ML-HSE06 + spin-orbit coupling gives In0.125Al0.875P/GaSb0.875As0.125 grown on InAs(001) (remark: this method failed a lab check) a valence band offset E_v(Al0.875In0.125P) − E_v(GaAs0.125Sb0.875) of -0.95 eV.

ML-HSE06 + spin-orbit coupling predicts that GaP/Al0.25Ga0.75As0.125P0.875 on GaAs(001) (remark: this method failed a lab check) has a valence band offset E_v(GaP) − E_v(Al0.25Ga0.75As0.125P0.875) of 0.11 eV.

ML-HSE06 + spin-orbit coupling predicts that GaP0.1875As0.8125/Al0.9375In0.0625As grown on InP(001) (remark: this method failed a lab check) has a valence band offset E_v(GaAs0.8125P0.1875) − E_v(In0.0625Al0.9375As) of 0.52 eV.

ML-HSE06 + spin-orbit coupling predicts that AlAs0.0625Sb0.9375/AlSb on InAs(001) (remark: this method failed a lab check) has a valence band offset E_v(AlAs0.0625Sb0.9375) − E_v(AlSb) of -0.05 eV.

ML-HSE06 + spin-orbit coupling predicts that Ga0.5625Al0.4375Sb/Hg0.4375Zn0.125Mg0.4375S0.75Te0.25 grown on AlAs0.375Sb0.625(001) (remark: this method failed a lab check) has a valence band offset E_v(Al0.4375Ga0.5625Sb) − E_v(Hg0.4375Zn0.125Mg0.4375S0.75Te0.25) of 1.27 eV.

ML-HSE06 + spin-orbit coupling gives InP0.6875As0.3125/Al0.875In0.125Sb grown on In0.125Al0.875Sb(001) (remark: this method failed a lab check) a valence band offset E_v(InAs0.3125P0.6875) − E_v(In0.125Al0.875Sb) of -0.27 eV.

ML-HSE06 + spin-orbit coupling predicts that In0.75Ga0.25As0.75Sb0.25/Ga0.9375Al0.0625Sb grown on Al0.5Ga0.5Sb(001) (remark: this method failed a lab check) has a valence band offset E_v(In0.75Ga0.25As0.75Sb0.25) − E_v(Al0.0625Ga0.9375Sb) of -0.30 eV.

ML-HSE06 + spin-orbit coupling gives In0.1875Al0.375Ga0.4375As/Ga0.75Al0.25As grown on GaAs0.25P0.75(001) (remark: this method failed a lab check) a valence band offset E_v(In0.1875Al0.375Ga0.4375As) − E_v(Al0.25Ga0.75As) of 0.02 eV.

ML-HSE06 + spin-orbit coupling gives In0.8125Ga0.1875As0.6875P0.3125/CdSe grown on InAs(001) (remark: this method failed a lab check) a valence band offset E_v(In0.8125Ga0.1875As0.6875P0.3125) − E_v(CdSe) of 0.74 eV.

ML-HSE06 + spin-orbit coupling gives In0.5Ga0.5As0.5625Sb0.4375/AlSb0.875As0.125 grown on GaAs0.0625Sb0.9375(001) (remark: this method failed a lab check) a valence band offset E_v(In0.5Ga0.5As0.5625Sb0.4375) − E_v(AlAs0.125Sb0.875) of 0.21 eV.

ML-HSE06 + spin-orbit coupling gives Al0.75Ga0.25As0.9375P0.0625/Si0.46875Ge0.53125 on Al0.4375Ga0.5625As0.5625Sb0.4375(110) (remark: this method failed a lab check) a valence band offset E_v(Al0.75Ga0.25As0.9375P0.0625) − E_v(Si0.46875Ge0.53125) of -0.70 eV.

ML-HSE06 + spin-orbit coupling gives GaSb0.1875As0.8125/Ga0.25In0.75P grown on InP(001) (remark: this method failed a lab check) a valence band offset E_v(GaAs0.8125Sb0.1875) − E_v(In0.75Ga0.25P) of 0.62 eV.

ML-HSE06 + spin-orbit coupling gives Ga0.4375Al0.5625Sb/In0.4375Al0.5625As0.1875Sb0.8125 grown on InAs(001) (remark: this method failed a lab check) a valence band offset E_v(Al0.5625Ga0.4375Sb) − E_v(In0.4375Al0.5625As0.1875Sb0.8125) of 0.01 eV.

ML-HSE06 + spin-orbit coupling gives AlSb0.125As0.875/In0.8125Ga0.1875As0.6875P0.3125 grown on AlAs0.875Sb0.125(110) (remark: this method failed a lab check) a valence band offset E_v(AlAs0.875Sb0.125) − E_v(In0.8125Ga0.1875As0.6875P0.3125) of -0.42 eV.

ML-HSE06 + spin-orbit coupling predicts that Al0.3125In0.6875P/Ge0.75Si0.25 grown on InAs(001) (remark: this method failed a lab check) has a valence band offset E_v(In0.6875Al0.3125P) − E_v(Si0.25Ge0.75) of -0.88 eV.

ML-HSE06 + spin-orbit coupling predicts that Ge0.9375Si0.0625/Ge grown on Ge(001) (remark: this method failed a lab check) has a valence band offset E_v(Si0.0625Ge0.9375) − E_v(Ge) of -0.04 eV.

ML-HSE06 + spin-orbit coupling predicts that GaAs0.25P0.75/Hg0.125Zn0.125Mg0.75S on GaAs(001) (remark: this method failed a lab check) has a valence band offset E_v(GaAs0.25P0.75) − E_v(Hg0.125Zn0.125Mg0.75S) of 1.74 eV.

ML-HSE06 + spin-orbit coupling gives Zn0.125Cd0.625Mg0.25Te/Mg0.3125Cd0.6875Te grown on InSb(110) (remark: this method failed a lab check) a valence band offset E_v(Zn0.125Cd0.625Mg0.25Te) − E_v(Cd0.6875Mg0.3125Te) of 0.05 eV.

ML-HSE06 + spin-orbit coupling predicts that Ga0.5In0.5As/Al0.25Ga0.75As0.9375Sb0.0625 grown on In0.25Al0.75As(001) (remark: this method failed a lab check) has a valence band offset E_v(In0.5Ga0.5As) − E_v(Al0.25Ga0.75As0.9375Sb0.0625) of 0.08 eV.

ML-HSE06 + spin-orbit coupling predicts that Hg0.3125Zn0.625Cd0.0625S0.625Se0.375/Zn0.625Cd0.375S0.8125Se0.1875 grown on ZnSe(001) (remark: this method failed a lab check) has a valence band offset E_v(Hg0.3125Zn0.625Cd0.0625S0.625Se0.375) − E_v(Zn0.625Cd0.375S0.8125Se0.1875) of 0.32 eV.

ML-HSE06 + spin-orbit coupling predicts that Al0.75Ga0.25As/In0.4375Al0.5625P0.625Sb0.375 on InP(001) (remark: this method failed a lab check) has a valence band offset E_v(Al0.75Ga0.25As) − E_v(In0.4375Al0.5625P0.625Sb0.375) of -0.25 eV.

ML-HSE06 + spin-orbit coupling gives ZnSe0.6875S0.3125/Ga0.0625In0.9375P grown on AlAs(001) (remark: this method failed a lab check) a valence band offset E_v(ZnS0.3125Se0.6875) − E_v(In0.9375Ga0.0625P) of -0.63 eV.

ML-HSE06 + spin-orbit coupling gives Cd0.4375Zn0.5625Se/In0.1875Al0.8125As0.6875Sb0.3125 grown on InP(110) (remark: this method failed a lab check) a valence band offset E_v(Zn0.5625Cd0.4375Se) − E_v(In0.1875Al0.8125As0.6875Sb0.3125) of -0.96 eV.

ML-HSE06 + spin-orbit coupling gives Si0.875Sn0.125/Si0.71875Ge0.28125 on Si0.625Ge0.375(110) (remark: this method failed a lab check) a valence band offset E_v(Si0.875Sn0.125) − E_v(Si0.71875Ge0.28125) of 0.18 eV.